Estimated by a model fitted to DFT

Si-site C with an adjacent Si vacancy, q = -1 in silicon was studied in ML-predicted r2SCAN, where its long-range migration barrier equals 2.63 eV.

Cu migration by the interstitial mechanism in MgO (Fm-3m) (rock-salt, charge 0) was studied in surrogate r2SCAN, where its migration barrier equals 0.29 eV.

Within estimated r2SCAN, Au migration by the interstitial mechanism in HfSiO4 (I41/amd) (zircon-type, charge +2) is found to have a migration barrier of 0.52 eV.

Within ML-estimated r2SCAN, I_i in the +1 charge state in ZrO2 (tetragonal) is found to have an activation energy for migration of 1.15 eV.

The +1 state of the interstitial Sb atom in ZnS (F-43m) (zinc-blende) was studied in surrogate r2SCAN, where its migration barrier equals 0.72 eV.

Within surrogate HSE06, O-site P with an adjacent O vacancy with charge -1 in SiO2 (α-quartz) is found to have a migration barrier of 4.97 eV.

Pd in interstitial configuration [+1] in GeO2 (P3121) (α-quartz) was studied in surrogate r2SCAN, where its migration enthalpy equals 0.47 eV.

The Y_Ti-V_Ti pair in TiC (rock-salt) was studied in ML-r2SCAN, where its hopping barrier for long-range diffusion equals 5.07 eV.

Magnesium migration by the interstitial mechanism in La2O3 (P-3m1) (hexagonal, charge 0) was studied in estimated HSE06, where its rate-limiting migration barrier equals 0.89 eV.

Within surrogate r2SCAN, interstitial P atoms carrying total charge +3 in crystalline InGaZnO4, with Ga and Zn ordered in rows is found to have a kinetic barrier to long-range diffusion of 1.68 eV.

As(i), q = -1 in bulk 2H-WS2 was studied in estimated HSE06, where its energy barrier for diffusion (excluding formation) equals 0.99 eV.

Within ML-r2SCAN, C-site Se with an adjacent C vacancy with charge +2 in diamond is found to have an activation energy for migration of 9 eV.

The Cr interstitial with charge 0 in WSe2 (bulk 2H) was studied in surrogate HSE06, where its long-range migration barrier equals 1.18 eV.

In migration by the interstitial mechanism in LiTaO3 (R3c) (rhombohedral, charge +1) was studied in estimated r2SCAN, where its migration barrier equals 1.2 eV.

Within ML-predicted HSE06, Zr_Ca + V_Ca complex in the 0 charge state in CaF2 (Fm-3m) (fluorite-type) is found to have an energy barrier for diffusion (excluding formation) of 2.75 eV.

Vacancy-mediated Fe diffusion in TaC (Fm-3m) (rock-salt, on C's site, paired with a vacancy of C) was studied in estimated r2SCAN, where its migration barrier equals 4.23 eV.

Within ML-r2SCAN, Ni substituting Si and migrating via a Si vacancy in TiSi2 (Fddd) (C54) is found to have an activation energy for migration of 1.33 eV.

Zn-site Re with an adjacent Zn vacancy in charge state -1 in ZnTe (F-43m) (zinc-blende) was studied in ML-estimated r2SCAN, where its migration energy equals 1.6 eV.

Cd on the Si site paired with a Si vacancy in the +1 charge state in SiC (P63mc) (4H) was studied in estimated r2SCAN, where its migration barrier equals 4.68 eV.

Migration of interstitial palladium in SnO2 (P42/mnm) (rutile, charge 0) was studied in surrogate r2SCAN, where its rate-limiting migration barrier equals 0.41 eV.

Within surrogate HSE06, H interstitial [+1] in LaAlO3 (rhombohedral) is found to have an energy barrier for diffusion (excluding formation) of 0.47 eV.

Within ML-HSE06, C in interstitial configuration with charge +2 in SiGe, ordered as zinc blende (the real alloy is random) is found to have a hopping barrier for long-range diffusion of 0.91 eV.

Within ML-estimated r2SCAN, nitrogen hopping via vacancies in In2O3 (Ia-3) (bixbyite, on O's site, paired with a vacancy of O, charge -1) is found to have a migration barrier of 2.38 eV.

B_int in charge state +1 in Hf0.5Zr0.5O2 in hafnia's polar orthorhombic form, with Hf and Zr in alternate (001) planes was studied in ML-estimated r2SCAN, where its energy barrier for diffusion (excluding formation) equals 1.31 eV.

Ge interstitial in charge state 0 in wurtzite ZnO was studied in ML-r2SCAN, where its long-range migration barrier equals 0.85 eV.

Within ML-HSE06, interstitial ruthenium diffusion in Cu2O (Pn-3m) (cuprite, charge +1) is found to have an activation energy for migration of 0.7 eV.

Within ML-predicted HSE06, vacancy-mediated molybdenum diffusion in AlN (P63mc) (wurtzite, on Al's site, paired with a vacancy of Al, charge 0) is found to have a migration barrier of 3.04 eV.

Within ML-estimated r2SCAN, Cu_Si + V_Si complex in orthorhombic NiSi is found to have a diffusion barrier of 1.67 eV.

Interstitially diffusing B with charge +1 in YF3 (Pnma) (orthorhombic) was studied in ML-predicted r2SCAN, where its rate-limiting migration barrier equals 1.1 eV.

The +2 state of Co on interstitial sites in cubic BN was studied in ML-estimated r2SCAN, where its migration barrier equals 1.81 eV.

Within ML-r2SCAN, interstitially diffusing Ni carrying total charge 0 in InP (F-43m) (zinc-blende) is found to have a hopping barrier for long-range diffusion of 0.72 eV.

C migration by the interstitial mechanism in Al2O3 (C2/m) (θ-phase, charge +2) was studied in surrogate r2SCAN, where its activation energy for migration equals 1.2 eV.